Surrogate-model predictions for real and hypothetical materials.

When amorphous Zr38Hf27Ta25La10 oxide is calculated with ML-r²SCAN+rVV10 (remark: a learned potential made the glass), the formation energy is -3.5 eV per atom. We ran ML-r²SCAN+rVV10 on Cu2Hg2Te2AtCl (P-1, no. 2) and found that its rigidity modulus is 11 GPa. We ran ML-r2SCAN on BeGe5Sb2 (P-4m2, no. 115) and found that its bulk modulus K is 64 GPa. When RbPuO4 (P21/c, no. 14) is calculated with ML-HSE06, on the structure from r²SCAN+U, the high-frequency dielectric constant ε∞ is 3.6. We ran ML-HSE06+SOC on the In0.625Al0.375As0.5P0.5–Al0.3125Ga0.6875As0.5Sb0.5 heterointerface, strained to InP (001) (remark: this method failed a lab check) and found that its band offset VBM(In0.625Al0.375As0.5P0.5) − VBM(Al0.3125Ga0.6875As0.5Sb0.5) is -0.6 eV. When the Cu_Ca defect in CaZn2N2 (P-3m1, no. 164) is calculated with ML-r²SCAN with HSE06 band edges (remark: further charges may be stable), the (0/-1) defect level above the top of the valence band is 0.5 eV. We ran ML-r²SCAN+rVV10 on Ta4AlC3(0001)/Ta(110) (remark: this method failed a lab check) and found that its work of separation (WoS) is 5.5 J m⁻². When YZn on amorphous Al2O3 is calculated with ML-r2SCAN (remark: a learned potential made the glass; this method failed a lab check), the effective gate work function φm,eff is 3.4 eV. When the InGaAs (In content 37.5%)–In0.375Al0.625As0.4375P0.5625 heterointerface, strained to GaAs (001) is calculated with ML-HSE06+SOC (remark: this method failed a lab check), the band offset VBM(In0.375Ga0.625As) − VBM(In0.375Al0.625As0.4375P0.5625) is 0.7 eV. When GaAs0.5Sb0.5/Al0.5Ga0.5As0.9375P0.0625 on GaAs(001) is calculated with ML-HSE06+SOC (remark: this method failed a lab check), the band offset CBM(Al0.5Ga0.5As0.9375P0.0625) − CBM(GaAs0.5Sb0.5) is 0.1 eV. We ran an ML model of the study of a defect (r²SCAN+rVV10, against HSE06's band edges) on the Cl_i defect in Ta2V2HgS4O4 (P63/mmc, no. 194) (remark: further charges may be stable) and found that its E_f(defect) at EF = (EV + EC)/2 for the most favorable chemical potentials is 2.1 eV. We ran ML-r²SCAN on a learned potential's paths on Mn vacancy hopping in n = 3 Ruddlesden-Popper Ca4Mn3O10 (ion charge: 3, path: the easiest) and found that its migration energy barrier is 2.6 eV. When a single tungsten impurity atom in lanthanum (Fm-3m, no. 225) is calculated with ML-r2SCAN, the ΔH_sol (elemental solute reference) is 1.9 eV. When LaPd3(111) on an InF3(01-12) substrate is calculated with ML-r²SCAN+rVV10 with HSE06 band edges (remark: this method failed a lab check), the Schottky barrier Φn is 0.3 eV. We ran an ML model of the study of a defect (r²SCAN+rVV10, against HSE06's band edges) on the Br_Te defect in CdBe4Te5 (I-4m2, no. 119) (remark: further charges may be stable) and found that its E_f(defect) at EF = (EV + EC)/2 for the most favorable chemical potentials is 1.1 eV. We ran ML-r2SCAN on Na2SeZnF6 (P21/c) (remark: without LO-TO splitting) and found that its maximum zone-center phonon frequency (no LO-TO splitting) is 518 cm-1.